Learned estimates of DFT results:

| formula | symmetry | theory | transverse sound speed [km/s] |
|---|---|---|---|
| TiGa3Co5 | Fm-3m, No. 225 | ML-r²SCAN | 3.33 |
| LaNi2Al9 | I41/amd, No. 141 | ML-r²SCAN | 3.38 |